Surrogate-model predictions

| formula | method | remark | work of separation [J/m²] |
|---|---|---|---|
| Hf(0001) [P6$_3$/mmc] deposited on TaB$_2$(10$\bar{1}$2) [P6/mmm] | surrogate r²SCAN+rVV10 | - | 4.54 |
| ThO$_2$(110) [Fm$\bar{3}$m] deposited on FeSe$_2$(101) [Pnnm] | surrogate r²SCAN+rVV10 | - | 0.58 |
| MgGeAs$_2$(100) [I$\bar{4}$2d] deposited on RbAu(100) [Pm$\bar{3}$m] | surrogate r²SCAN+rVV10 | - | 1.2 |
| Al(111) [Fm$\bar{3}$m] deposited on Ca$_2$Nb$_2$O$_7$(110) [Fd$\bar{3}$m] | surrogate r²SCAN+rVV10 | this method failed a lab check: work of separation | 0.69 |
| Co$_2$B(110) [I4/mcm] deposited on NdSe(100) [Fm$\bar{3}$m] | surrogate r²SCAN+rVV10 | - | 2.58 |
| MnAl(001) [P4/mmm] deposited on PdSb$_2$(110) [Pa$\bar{3}$] | surrogate r²SCAN+rVV10 | - | 2.66 |
| C2/m TiO(20-1) on I41/amd Mo2N(101) | surrogate r²SCAN+rVV10 | - | 3.06 |
| Cd(0001) [P6$_3$/mmc] deposited on Bi$_2$O$_2$Te(112) [I4/mmm] | surrogate r²SCAN+rVV10 | this method failed a lab check: work of separation | 0.65 |
| P-6m2 WC(10-10) on P4/mbm V3B2(100) | surrogate r²SCAN+rVV10 | - | 6.19 |
| LaMg$_3$(110) [Fm$\bar{3}$m] deposited on Th(100) [Fm$\bar{3}$m] | surrogate r²SCAN+rVV10 | - | 1.78 |
| Zr$_2$Se(100) [Pnnm] deposited on HfGe$_2$(010) [Cmcm] | surrogate r²SCAN+rVV10 | - | 2.4 |
| film of tetragonal K2PtCl4(001) on rhombohedral BaSiF6(10-10) | surrogate r²SCAN+rVV10 | - | 0.46 |
| KTaO$_3$(100) [Pm$\bar{3}$m] deposited on SrF$_2$(110) [Fm$\bar{3}$m] | surrogate r²SCAN+rVV10 | - | 0.51 |
| P21/c La2SiO5(100) on R-3m KPrO2(10-14) | surrogate r²SCAN+rVV10 | - | 1.11 |
| Fm-3m Au(111) on Fm-3m Pt(110) | surrogate r²SCAN+rVV10 | - | 2.94 |
| Co$_2$MnSi(110) [Fm$\bar{3}$m] deposited on Bi$_2$Al$_4$O$_9$(100) [Pbam] | surrogate r²SCAN+rVV10 | this method failed a lab check: work of separation | 0.7 |